A fitted model's guesses for possibly hypothetical materials (not simulated directly)

Calculations on Sc₄ZrC₂ (space group #223) with ML-DFT-r2SCAN yield a density of states at the Fermi level of 0.60 per eV per atom.
Calculations on C₁₀F₉CuN₃O₆AsV (space group #2) with ML-r²SCAN+rVV10 yield a splitting between the top valence band and the next same-spin band of 0.408 eV.
With ML-DFT-r2SCAN, we obtain for Ca₂Ga₃Al (space group #69) a ratio of absorption cross-section to particle volume for a small sphere suspended in water at wavelengths of 400 to 700 nm of 16.4 μm²/μm³.
Calculations on La₃₀Sn₁₂Bi₉SbP₂ (space group #191) with ML-r²SCAN+rVV10 yield a lightness (L*) of 71.9.
With ML-r²SCAN+U+rVV10, we obtain for Cs₂KMo₃I₁₈ (space group #14) an energy distance to the next-lowest conduction band with the same spin orientation of 0.00 eV.
Calculations on Sr₂SeN₂ (space group #139) with ML-DFT-r2SCAN yield an amorphous limit of the lattice thermal conductivity of 0.703 W m⁻¹ K⁻¹.
Calculations on AgScSe₂(101̄0) covered by MgO(100), fit 2 with ML-r²SCAN+rVV10 with HSE06 band edges yield a conduction band discontinuity ΔE_c (positive if higher in MgO) of 3.93 eV.
Calculations on P63/mmc Nb2AlC(0001) on F-43m InP(111)A, fit 2 with ML-r²SCAN+rVV10 yield a dipole potential step across the interface of 0.04 eV.